These calculated values have been blurred a little, so none is exact.

In approximate HSE06, the transition level above valence band (-1/-2) associated with Cd on In's site next to Cd on In's site in zinc-blende InP (F-43m) is 0.88 eV.
If approximate r2SCAN+rVV10 with HSE06 band edges is used for LaOCl/InSe bilayer, the resulting electron barrier from the lower sheet into the upper is 1.82 eV.
Density functional theory with approximate HSE06 puts the metastable transition level below conduction band (0/-1) for P on Si's site next to interstitial H in ZrSiO4 (I41/amd) at about 0.1 eV.
The table lists the approximate HSE06 metastable transition level below conduction band (+1/0) for C on La's site in hexagonal La2O3 (P-3m1) (remark: C_La can rearrange into a lower defect) as 0.76 eV.
Result for C on N's site next to Mg on B's site in h-BN (P63/mmc), approximate HSE06 level, transition level below conduction band (+1/0): about 5.60 eV.
For V$_{\mathrm{Si}}$–V$_{\mathrm{N}}$ in beta-Si$_{3}$N$_{4}$ (P6$_{3}$/m), the approximate PBE0 metastable transition level above valence band (-2/-3) is about 3.0 eV.
Entry for Cu in Pt at 500 K: approximate r²SCAN free energy of segregation to grain boundaries = 0.05 eV.
We consider YOI/MoSe$_{2}$ bilayer (remark: this method failed a lab check: barrier for holes), for which the approximate r2SCAN+rVV10 with HSE06 band edges hole barrier from the lower sheet into the upper is 1.2 eV.
For H$_{\mathrm{i}}$–Ga$_{\mathrm{Al}}$ in wurtzite AlN, the approximate HSE06 binding energy (positive if they attract) (Fermi level at the conduction band's bottom) is about -0.10 eV.
For diffusion of Ni-site Sn via Ni vacancies in orthorhombic NiSi (Pnma), the upper bound on the migration barrier (in all three dimensions) at the approximate r²SCAN level of theory is 2.7 eV.
Entry for Ta$_{3}$Y on top of a-Al$_{2}$O$_{3}$ (remark: a learned potential made the glass): approximate r²SCAN unrelaxed work of separation = about 3.07 J/m².
The approximate r²SCAN functional places the segregation energy (from the interior of Si) for interstitial Li at the Ge/Si(001) interface (0.84 × 10¹⁴ atoms per square centimeter) at about -0.05 eV.
The entry for largely disordered Y3Ti on amorphous ZrO2 with 7 O/nm² between them (remark: a learned potential made the glass) records the approximate r²SCAN unrelaxed work of separation as about 4.46 J/m².
Our approximate r²SCAN estimate of the solute-vacancy binding energy (positive if they attract) for diffusion of Rh-site Co via Rh vacancies in fcc Rh (Fm$\bar{3}$m) is about -0.1 eV.
Using approximate r2SCAN (VASP, relaxed), we find that the segregation energy from the bulk for the sulfur impurity occupying germanium site 3 in plane 3, surrounded by 3 Ge and 1 Si, at an amorphous Ti$_{0.33}$(Si,Ge)0.67 contact on Si$_{0.5}$Ge$_{0.5}$ (sample 4) is -0.85 eV.
In this work, the binding energy (positive if they attract) (Hf_Al(-1) + Si_Al(+1) + e⁻ → Hf_Al–Si_Al(-1)) for Si$_{\mathrm{Al}}$–Hf$_{\mathrm{Al}}$ in wurtzite AlN at the approximate HSE06 level is about 1.34 eV.
